Surrogate-model predictions

Within estimated hybrid DFT (HSE06), a nearest-neighbor Be_Si–As_C pair in 4H-SiC is found to have a binding energy (positive if they attract) (As_C(+1) + Be_Si(-2) → As_C–Be_Si(-1)) of 1.93 eV. Within ML-estimated hybrid DFT (HSE06), a nearest-neighbor N_i–Be_Ga pair in wurtzite GaN is found to have a binding energy (positive if they attract) (between neutral defects) of 3.18 eV. Within ML-estimated hybrid DFT (HSE06), vanadium in an interstitial position adjacent to a phosphorus-on-oxygen substitution in corundum (Al2O3) is found to have a binding energy (positive if they attract) (Fermi level at the conduction band's bottom) of 0.52 eV. Within ML-hybrid DFT (HSE06), a nearest-neighbor Fe_i–Cl_i pair in diamond cubic Si is found to have a binding energy (positive if they attract) (Fermi level at the valence band's top) of 0.01 eV. Within surrogate hybrid DFT (HSE06), Se on O's site next to interstitial N in monoclinic HfO2 (P21/c) is found to have a binding energy (positive if they attract) (Se_O(0) + N_i(+2) → Se_O–N_i(+2)) of 0.59 eV. Within estimated hybrid DFT (HSE06), a nearest-neighbor S_O–Na_Ge pair in quartz-type GeO2 is found to have a binding energy (positive if they attract) (Na_Ge(-3) + S_O(0) → Na_Ge–S_O(-3)) of 0.75 eV. A nearest-neighbor F_i–V_Si pair in α-quartz SiO2 was studied in surrogate hybrid DFT (HSE06), where its binding energy (positive if they attract) (v_Si(-4) + F_i(-1) → v_Si–F_i(-5)) equals -1.56 eV. Within ML-estimated hybrid DFT (HSE06), a nearest-neighbor Te_As–P_Ga pair in zinc blende GaAs (F-43m) is found to have a binding energy (positive if they attract) (Fermi level at mid-gap) of 0.22 eV. Within estimated hybrid DFT (HSE06), a nearest-neighbor Lu_Ga–Ca_Ga pair in β-Ga2O3 (C2/m) is found to have a binding energy (positive if they attract) (Ca_Ga(-1) + Lu_Ga(0) → Ca_Ga–Lu_Ga(-1)) of 0.02 eV. A nearest-neighbor Cr_i–Cl_O pair in monoclinic ZrO2 was studied in surrogate hybrid DFT (HSE06), where its binding energy (positive if they attract) (Cl_O(+1) + Cr_i(-1) → Cl_O–Cr_i(0)) equals 0.57 eV. Within ML-predicted hybrid DFT (HSE06), a nearest-neighbor K_Zr–C_O pair in HfZrO4 (Pc) (ordered alloy phase) is found to have a binding energy (positive if they attract) (C_O(-2) + K_Zr(-3) → C_O–K_Zr(-5)) of -1.56 eV. Within ML-predicted hybrid DFT (HSE06), a nearest-neighbor Ni_i–Si_La pair in rhombohedral perovskite LaAlO3 is found to have a binding energy (positive if they attract) (Fermi level at the valence band's top) of 1.07 eV. A nearest-neighbor Zr_Y–Li_Y pair in cubic Y2O3 was studied in ML-hybrid DFT (HSE06), where its binding energy (positive if they attract) (Li_Y(+1) + Zr_Y(+1) → Li_Y–Zr_Y(+2)) equals 0.13 eV. Within ML-estimated hybrid DFT (HSE06), Na on W's site next to Sn on W's site in 2H-WSe2 (P63/mmc) is found to have a binding energy (positive if they attract) (Na_W(-1) + Sn_W(-2) → Na_W–Sn_W(-3)) of 0.19 eV. Within ML-predicted hybrid DFT (HSE06), a pair made of a manganese substitutional on cerium and a sodium substitutional on cerium in fluorite CeO₂ is found to have a binding energy (positive if they attract) (Mn_Ce(-1) + Na_Ce(-3) → Mn_Ce–Na_Ce(-4)) of 0.05 eV. Fe on Si's site next to interstitial O in beta-Si3N4 (P63/m) was studied in surrogate hybrid DFT (HSE06), where its binding energy (positive if they attract) (Fe_Si(-1) + O_i(-1) → Fe_Si–O_i(-2)) equals 0.27 eV.